# Properties predicted by machine learning for known or invented materials (not simulated directly)

ML-DFT (r2SCAN) run on Hf22Mg3Fe8Bi3 [R3] finished: formation energy = 0.0 eV/atom
ML-r2SCAN+rVV10 run on rhombohedral AgPTeSe [R3m] finished: formation energy = 0.1 eV/atom
ML-DFT (r2SCAN) run on ReCo2Ti [R-3m] finished: formation energy = -0.2 eV/atom
ML-r2SCAN+rVV10 run on rhombohedral AlAuSrBa [R3m] finished: formation energy = -0.5 eV/atom